Estimates from a network trained on simulations for materials that may not exist.

Compound & Functional & Remark & Tensile modulus [GPa] \\
\hline
amorphous Ge37Ga21Se27S15 & ML-r²SCAN+rVV10 & a learned potential made the glass & 50.7 \\
amorphous Si49B30Ca21 oxide & ML-r²SCAN+rVV10 & a learned potential made the glass & 56 \\
glassy yttrium strontium oxide (Sr/(Y+Sr) = 0.23) & ML-r²SCAN+rVV10 & a learned potential made the glass & 91 \\
glassy Ge–Sb–S (33 at.% Ge, 31 at.% Sb and 36 at.% S) & ML-r²SCAN+rVV10 & a learned potential made the glass & 33.8 \\
glassy SiAlBHfOx (Si:Al:B:Hf = 46:30:20:4) & ML-r²SCAN+rVV10 & a learned potential made the glass & 69 \\
glassy Hf–As–S (39 at.% Hf, 5 at.% As and 56 at.% S) & ML-r²SCAN+rVV10 & a learned potential made the glass & 82 \\
glassy SiPYBaOx (Si:P:Y:Ba = 48:24:20:8) & ML-r²SCAN+rVV10 & a learned potential made the glass & 62 \\
glassy Al-Y-Si-O-N (cation ratio Al:Y:Si = 73:17:10, N/(N+O) = 0.15) & ML-r²SCAN+rVV10 & a learned potential made the glass & 143 \\
glassy Hf-B-Si-O-N (cation ratio Hf:B:Si = 53:33:14, N/(N+O) = 0.11) & ML-r²SCAN+rVV10 & a learned potential made the glass & 110 \\
glassy TaLaOx (Ta:La = 55:45) & ML-r²SCAN+rVV10 & a learned potential made the glass & 85 \\
glassy As–Sb–Te (24 at.% As, 37 at.% Sb and 39 at.% Te) & ML-r²SCAN+rVV10 & a learned potential made the glass & 23.9 \\
glassy Ge–Si–S (15 at.% Ge, 15 at.% Si and 70 at.% S) & ML-r²SCAN+rVV10 & a learned potential made the glass & 11.8 \\